Rough figures, taken from calculations and perturbed at random

Hf0.5Zr0.5O2 in hafnia's polar orthorhombic form, with Hf and Zr in alternate (001) planes, W_Hf-Y_Zr complex | approximate HSE06 (remark: some electrons of W_Hf–Y_Zr(-4) may be the host's own; some electrons of W_Hf(-3) may be the host's own) | charge-conserving binding energy for W_Hf(-3) + Y_Zr(-1) → W_Hf–Y_Zr(-4): -0.31 eV
wurtzite AlN, nearest-neighbor pair of substitutional Y on the Al sublattice and a Hf atom occupying an Al site | approximate HSE06 | binding energy at E_F = the conduction band's bottom: 0.53 eV
bixbyite In2O3 in Ia-3, nearest-neighbor pair of the In vacancy and Ga substituting for In | approximate HSE06 | binding energy of the 0 complex: 0.6 eV
wurtzite ZnO, nearest-neighbour pair of an extra Zn atom between lattice sites and N on the O sublattice | approximate HSE06 | binding energy of the complex formed via N_O(0) + Zn_i(+2) → N_O–Zn_i(+2): 0.4 eV
corundum (Al2O3), one F atom in place of a host O atom in the first coordination shell of the Al monovacancy | approximate HSE06 (remark: v_Al can rearrange into a lower defect) | complex binding energy with E_F at the conduction band's bottom: 0.17 eV
zinc-blende ZnSe in F-43m, In on Zn's site next to a vacancy of Se | approximate HSE06 | binding energy (positive if they attract) (In_Zn(+1) + v_Se(0) + 2 e⁻ → In_Zn–v_Se(-1)): 1.39 eV
diamond (C), boron atom occupying a carbon site paired with boron at a carbon site | approximate HSE06 | complex binding energy for total charge 0: 1.78 eV
monoclinic HfO2, substitutional N on the O site adjacent to the F interstitial | approximate HSE06 (remark: N_O–F_i(+3) can rearrange into a lower defect; the host may rearrange around N_O–F_i(+3); N_O–F_i can rearrange into a lower defect; F_i can rearrange into a lower defect) | defect-pair binding energy for N_O(+4) + F_i(-1) → N_O–F_i(+3): 2.13 eV
wurtzite GaN in P63mc, As atom occupying a N site next to an As atom occupying a N site | approximate HSE06 | binding energy of the complex formed via As_N(0) + As_N(0) → As_N–As_N(0): 0.08 eV
α-quartz SiO2, N at a site normally held by O immediately neighbouring a single Sn atom replacing Si | approximate HSE06 (remark: the host may rearrange around N_O–Sn_Si(+2)) | binding energy (positive if they attract) (N_O(+1) + Sn_Si(0) + h⁺ → N_O–Sn_Si(+2)): 1.23 eV
4H-SiC in P63mc, nearest-neighbour pair of a single O atom replacing C and S at a site normally held by C | approximate HSE06 | energy released by the reaction O_C(0) + S_C(+2) → O_C–S_C(+2): 0.78 eV
crystalline InGaZnO4, with Ga and Zn ordered in rows, interstitial F atom paired with interstitial F at nearest-neighbour distance | approximate HSE06 (remark: F_i can rearrange into a lower defect) | binding energy of the pair in charge state 0: 2.76 eV
beta-Si3N4, H_i-O_i pair | approximate HSE06 | defect-pair binding energy for H_i(+1) + O_i(0) → H_i–O_i(+1): 0.55 eV
β-Ga2O3 in C2/m, nearest-neighbor pair of a Zn atom occupying a Ga site and Zn at a Ga site | approximate HSE06 | binding energy with pair and constituents neutral: 0.48 eV
zinc-blende CdTe, Na_Cd-V_Te complex | approximate HSE06 | fixed-charge binding energy (q = -1): 0.72 eV
diamond-cubic Ge, nearest-neighbour configuration of B at a site normally held by Ge and Bi at a site normally held by Ge | approximate HSE06 | binding energy of the 0 complex: 0.52 eV
hexagonal La2O3 in P-3m1, substitutional N on the O sublattice beside Ge on the La site | approximate HSE06 (remark: the host may rearrange around N_O(+1)) | binding energy of the pair in charge state +2: 1.53 eV
monoclinic ZrO2, Si atom occupying a Zr site next to interstitial F | approximate HSE06 (remark: the host may rearrange around Si_Zr–F_i(0); Si_Zr–F_i can rearrange into a lower defect; the host may rearrange around F_i(0); F_i can rearrange into a lower defect) | binding energy (positive if they attract) (Si_Zr(0) + F_i(0) → Si_Zr–F_i(0)): 0.35 eV
tetragonal SrTiO3, nearest-neighbour configuration of the V_Sr defect and the Sr monovacancy | approximate HSE06 (remark: sensitive to the host's soft mode; the perfect host can distort, which the reference lacks; the host may rearrange around v_Sr–v_Sr(0); the host may rearrange around v_Sr(0)) | neutral-state association energy: 1.07 eV
2H-MoS2 in P63/mmc, V_Mo-V_Mo complex | approximate HSE06 (remark: v_Mo–v_Mo(-3) may not be converged; v_Mo–v_Mo can rearrange into a lower defect; v_Mo(-3) may not be converged) | binding energy for E_F pinned at the conduction band's bottom: 1.64 eV
bulk 2H-WS2, nearest-neighbor pair of niobium on the tungsten site and nitrogen at a sulfur site | approximate HSE06 | reaction energy gain for N_S(-1) + Nb_W(-1) → N_S–Nb_W(-2): -0.57 eV
ZB GaAs, N on the As site paired with Si in place of one As atom | approximate HSE06 | binding energy in the neutral charge state: 0.08 eV
BN in F-43m, Be on the B sublattice directly beside Be at a site normally held by B | approximate HSE06 | binding energy of the complex formed via Be_B(-1) + Be_B(-1) → Be_B–Be_B(-2): -0.63 eV
silicon, As_Si-Zn_Si pair | approximate HSE06 | binding energy with pair and constituents neutral: 1.76 eV
bixbyite Y2O3, vacant O site with F occupying one O site as its nearest neighbour | approximate HSE06 | binding energy of the neutral pair: -0.17 eV